ML estimates for possibly hypothetical materials.

We ran ML-PBE0 on Hf3GeO8 (I-42m) and found that its predicted band gap is 7.19 eV.

When CaAgCoF6 (Pmmm, no. 47) is calculated with ML-HSE06 hybrid DFT, the predicted band gap is 1.92 eV.

When Ni7Ba3O10 (Cmmm, no. 65) is calculated with ML-HSE06 hybrid DFT, the predicted band gap is 2.72 eV.

We ran ML-HSE06 hybrid DFT on Au2NbSe4 (P-42m) and found that its predicted band gap is 0.00 eV.

We ran ML-HSE06 hybrid DFT on Ra3Si6O12N2 (P-3, no. 147) and found that its predicted band gap is 6.04 eV.

When Ni5AgP3S9 (P-1, no. 2) is calculated with ML-HSE06 hybrid DFT, the predicted band gap is 2.03 eV.

When RbBi5Te8 (C222, no. 21) is calculated with ML-HSE06 hybrid DFT, the predicted band gap is 0.89 eV.

We ran ML-HSE06 hybrid DFT on RbNa2Tl3Br6 (C2/c, no. 15) and found that its predicted band gap is 3.84 eV.

When PNbO5 (P2/c, no. 13) is calculated with ML-HSE06 hybrid DFT, the predicted band gap is 4.26 eV.

We ran ML-HSE06 hybrid DFT on RbTmBr4 (C2/c, no. 15) (remark: 4f levels left out) and found that its predicted band gap is 5.33 eV.

We ran ML-HSE06 hybrid DFT on kieserite-type NiSeO4·H2O and found that its predicted band gap is 4.97 eV.

When alpha-Na3Sc2(PO4)3 is calculated with ML-HSE06 hybrid DFT, the predicted band gap is 6.63 eV.

When Ca3Si2O7 (Cmcm) is calculated with ML-DD-r2SCANH with spin-orbit coupling, the predicted band gap is 7.84 eV.

We ran ML-HSE06 hybrid DFT on La2ZnNiS5 (P21, no. 4) and found that its predicted band gap is 1.80 eV.

When C5F6Cl2O5 (P-1, no. 2) is calculated with ML-HSE06 hybrid DFT, the predicted band gap is 6.06 eV.

When MgMn4P2 (Cmmm, no. 65) is calculated with ML-HSEsol, the predicted band gap is 0.00 eV.

When ZrScCu2Bi4S10 (C2/c, no. 15) is calculated with ML-HSE06 hybrid DFT, the predicted band gap is 0.03 eV.

When CePu2AsW2N8 (P3m1, no. 156) is calculated with ML-HSE06 hybrid DFT, the predicted band gap is 0.37 eV.

When MnC2S2O6F6 (R-3, no. 148) is calculated with ML-HSE06+D3, the predicted band gap is 7.03 eV.

When Na3BSe3 (P63/m, no. 176) is calculated with ML-HSE06 hybrid DFT, the predicted band gap is 3.08 eV.

When Nb7O13N3 (R3m, no. 160) is calculated with ML-HSE06 hybrid DFT, the predicted band gap is 2.75 eV.

We ran ML-HSE06 hybrid DFT on LiTbN (P63/mmc, no. 194) (remark: 4f levels left out) and found that its predicted band gap is 0.00 eV.

We ran ML-HSE06 hybrid DFT on Ir2MnO4 (P4122, no. 91) and found that its predicted band gap is 1.32 eV.

We ran ML-HSE06+D3 on Sn3GeTe6S2 (Imm2, no. 44) and found that its predicted band gap is 0.27 eV.

We ran ML-HSE06 hybrid DFT on Bi3AuSi3Sn2 (P-62m) and found that its predicted band gap is 0.00 eV.

When Cd2(GaF4)F3 (R-3m) is calculated with ML-HSE06+D3, the predicted band gap is 5.70 eV.

When AgScO2 (P63/mmc, no. 194) is calculated with ML-HSE06 hybrid DFT, the predicted band gap is 3.59 eV.

We ran ML-GW (G0W0@HSE06) on MgBe2Se3 (Fdd2, no. 43) and found that its predicted band gap is 4.68 eV.

We ran ML-HSE06 hybrid DFT on SrTc2Pd6 (Fd-3m, no. 227) and found that its predicted band gap is 0.00 eV.

We ran ML-HSE06 hybrid DFT on Ag2Co2GeO6 (C2/m) and found that its predicted band gap is 3.06 eV.

We ran ML-HSE06 hybrid DFT on Tm5GaTe4 (C2/m) (remark: 4f levels left out) and found that its predicted band gap is 0.00 eV.

We ran ML-HSE06 hybrid DFT on NiTh2Te6 (Pm, no. 6) and found that its predicted band gap is 0.00 eV.